# Neural-network predictions for materials that may not exist (not calculations)

Calculations on amorphous Zn0.49Sn0.25Ga0.15In0.11Ox with ML-DFT (r2SCAN) (remark: a learned potential made the glass) yield a static relative permittivity of 14. With ML-DFT (r2SCAN), we obtain for Co2PdAu4Ga3 (No. 115) a plasma frequency ωp of 4.2 eV. With an ML model of a dielectric-dependent hybrid+SOC, we obtain for β-AlGaO3/β-Al0.5In0.25Ga1.25O3 on β-Al0.5In0.25Ga1.25O3(001) (remark: this method failed a lab check) a valence-band offset (β-AlGaO3 minus β-Al0.5In0.25Ga1.25O3) of -0.2 eV. Calculations on a neutral O vacancy in Co4TiO8 (C2/m) (O-rich) with ML-hybrid DFT (HSE06) yield an energy of formation of 3.1 eV. With ML-r2SCAN+rVV10, we obtain for the YPt2(110)/cubic GeTe(110) interface, lattice match 4 (remark: this method failed a lab check) an ideal work of separation of 2.1 J m⁻². With ML-DFT (r2SCAN), we obtain for AgAsS (No. 62) an effective mass (holes) of 0.4 m_0. Calculations on NbInAl3P (No. 62) with ML-DFT (r2SCAN) yield a modulus of rigidity (G) of 52 GPa. Calculations on Os in Ta at 600 K with ML-DFT (r2SCAN) yield a free energy of solute segregation to grain boundaries of -0.4 eV. With ML-DFT (r2SCAN), we obtain for amorphous SiO2/HfO2 with an oxide layer of 75% Na and 25% Al (remark: a learned potential made the glass; this method failed a lab check; the HfO2 is largely crystalline) a ΔVT of -1.21 V. With ML-hybrid DFT (HSE06), we obtain for YScBi2Se6 (Pnma) an ε∞ of 10. Calculations on CsPaO3 (No. 221) with ML-r2SCAN+U (remark: without LO-TO splitting) yield a top zone-centre optical mode of 376 cm^-1. With ML-r2SCAN+rVV10, we obtain for the Sr2ZnN2(001)/Sb2S3(100) interface (remark: this method failed a lab check) an ideal work of separation of 0.6 J m⁻². With ML-r2SCAN+rVV10, we obtain for a neutral vacancy on the Ti sublattice (V(Ti)) in Mn3TiSe6 (No. 146) (titanium-rich environment) an energy of formation of 4.4 eV. Calculations on the AlAsP (P content 56.25%)/SiGe (Ge content 12.5%) interface grown on GaAs(110) with ML-HSE06+SOC (remark: this method failed a lab check) yield a valence-band offset (AlAs0.4375P0.5625 minus Si0.875Ge0.125) of -0.8 eV. Calculations on R-3m Ca2Pt3O8(0001) on F-43m CdS(110), fit 2 with ML-r2SCAN+rVV10 (remark: this method failed a lab check) yield an ideal work of separation of 0.6 J m⁻². With ML-DFT (r2SCAN), we obtain for LaAg3Ga3(001) surface (No. 11) a surface energy of 0.9 J m⁻². Calculations on Fe2(HVO3)F2 (No. 62) with ML-hybrid DFT (HSE06) yield an ε∞ of 3.5. With ML-r2SCAN with HSE06's shift, we obtain for amorphous Sr–Si (72 at.% Sr and 28 at.% Si) (remark: a learned potential made the glass; this method failed a lab check) a predicted Tauc gap energy ET of 1.8 eV. With ML-r2SCAN+U, we obtain for Zn6FeGaO9 (No. 194) a modulus of rigidity (G) of 50 GPa. Calculations on Ba2CaPt2 (No. 71) with ML-DFT (r2SCAN) yield a plasma frequency ωp of 3.0 eV. With ML-r2SCAN+rVV10, we obtain for I4/mmm KrF2(101) on F-43m CdSe(110) (remark: this method failed a lab check) an ideal work of separation of 1.2 J m⁻². With ML-DFT (r2SCAN), we obtain for the a-Al2O3/AlW interface (remark: a learned potential made the glass; this method failed a lab check) an effective work function of 3.7 eV. Calculations on a neutral vacancy on the La sublattice (V(La)) in La2RuRh3 (No. 194) (lanthanum-rich environment) with ML-DFT (r2SCAN) yield an energy of formation of 2.9 eV. With ML-hybrid DFT (HSE06), we obtain for ScPd3Au2 (P-62m) a predicted electronic band gap of 0.0 eV.